Formula	Space group	System	Theory	Remark	Ionization potential [eV]
K4MgP14	P2/c	(110) surface, from the bulk band edges	ML-r2SCAN+rVV10	-	4.22
Zr3TeO8	Pca21	(110) surface, from the bulk band edges	ML-r²SCAN	-	5.96
AgHg2InTe4	I-42m	(001) surface, from the bulk band edges	ML-HSE06	-	5.21
monoclinic Ba2CaSb2	P21/c	(010) surface plane, from the bulk band edges	ML-HSE06	-	3.44
tetragonal SrCdHf2O6	P42/nmc	(001) surface plane, from the bulk band edges	ML-HSE06	-	6.11
monoclinic SnGe2O6Br2	P21/c	(001) surface plane, from the bulk band edges	ML-HSE06	-	7.93
monoclinic Sn4Ge4Te3Se3S2	Cm	(110) surface plane, from the bulk band edges	ML-r2SCAN+rVV10	-	4.45
rhombohedral CaInAsO	R-3m	(01-12) surface plane, from the bulk band edges	ML-r²SCAN	-	3.83
C6H12Br2GeSe2	Cmc21	(010) surface, from the bulk band edges	ML-r2SCAN+rVV10	-	4.51
monoclinic GdNbO4	C2/m	(100) surface plane, from the bulk band edges	ML-HSE06	-	8.86
monoclinic SnN2O4	C2/c	(10-1) surface plane, from the bulk band edges	ML-HSE06	-	7.00
orthorhombic Cs3Ca7Cl2F15	Cmmm	(150) surface plane, from the bulk band edges	ML-HSE06	-	7.53
orthorhombic NdP3O9	C2221	(010) surface plane, from the bulk band edges	ML-HSE06	4f levels left out	11.12
orthorhombic Ba2LaAlSe5	Cmc21	(100) surface plane, from the bulk band edges	ML-r2SCAN+rVV10	-	4.90
orthorhombic Ba3SrCd2F12	Cmc21	(010) surface plane, from the bulk band edges	ML-HSE06	-	8.88
tetragonal NaIn2PSe2	I-4m2	(110) surface plane, from the bulk band edges	ML-r2SCAN+rVV10	-	5.45